Output of a DFT surrogate for real and hypothetical materials (not simulated directly).

ML-r²SCAN run on Ca2MgY2 (space group P4/mbm) finished: daylight through a 10 nm film = 43.4 %
ML-r²SCAN run on Ni3Cu4BeSe4S4 (space group R-3m) finished: lowest plasma frequency = 1.90 eV
ML-r²SCAN run on ZnAu2Pd (space group I4/mmm) finished: elastic constant (C66) = 48.5 GPa
ML-r²SCAN run on Hg2Rb3Cl2F5 (space group I4/mmm) finished: electron mass (in the ab plane) = 0.50 m_e
ML-r²SCAN run on Cd2Y3LaSb2 (space group P3m1) finished: states at Fermi level with spin-orbit coupling = 0.574 per eV per atom
ML-r²SCAN run on AuIr9Cs6I3O38 (space group R-3m) finished: formation energy with spin-orbit coupling = -0.87 eV/atom
ML-r²SCAN run on Zn3Ag9La (space group C2/m) finished: elastic constant (C44) = 26.5 GPa
ML-r²SCAN run on GaRh5Zr (space group P4/mmm) finished: interband ε2 (1 eV) = 50.6